Provenance: each value below was estimated by a machine-learned model emulating the named method, and none was calculated or measured. Some random noise has been added.

Modelling the interface between V(110) and Hf-terminated orthorhombic perovskite-structured SrHfO$_{3}$(101) containing 11.3 Cl atoms per square nanometre (remark: this method failed a lab check: a work of adhesion's change between two substrates) with surrogate r2SCAN+rVV10, one finds that the work of adhesion (energy per area to part the interface into relaxed surfaces, leaving the impurity where the energy is lower) is about 0.6 J/m².
For a defect pair of a Li-on-Si substitution and a vanadium-on-Ge substitution in zincblende SiGe (F-43m, no. 216, an ordered alloy), the surrogate HSE06 binding energy of the complex (neutral defects, energy cost of separating the pair) is 2.5 eV.
The surrogate r2SCAN value of the interfacial dopant segregation energy for Sc at an interstitial site at the Ge(110) face beneath a layer of TaPd$_{2}$ (relaxed from COD 1523675) (remark: an idealized interface) is -3.1 eV.
Our surrogate r2SCAN estimate of the segregation energy (minimum dopant energy over interface sites minus its energy within the semiconductor) for interstitial Na where TiNi$_{2}$Ga meets Ge(110) (remark: an idealized interface) is about -0.7 eV.
Checked the surrogate HSE06 Eb for neutral defects (> 0 is attractive) for Ba on Si's site next to Bi on C's site in 3C-SiC (F-43m) and got about 1.0 eV.
Entry for Hf on Ge's site next to W on Ge's site in diamond-cubic Ge (Fd-3m): surrogate HSE06 binding energy (positive if they attract) (between neutral defects) = 1.2 eV.
Turning to Na on Ca's site next to interstitial Ni in CaF2 (Fm-3m), the surrogate HSE06 binding energy (positive if they attract) (between neutral defects) amounts to 8.3 eV.
